Estimates, from a fitted model

Columns: ML-estimated transverse velocity [km/s]; ML-estimated room-temperature thermal conductivity [W/(m K)]; ML-estimated highest phonon frequency [cm-1]; ML-estimated hardness [gigapascals]; ML-estimated bulk modulus [GPa]
Yb0.8Dy0.2 is 1.22, 1.3, 120, 0.317, 18.7
Y3Al5S12 is 3.48, 2.6, 480, 4.41, 73
Rb0.3K0.7F is 2.32, 2.5, 210, 0.342, 30.8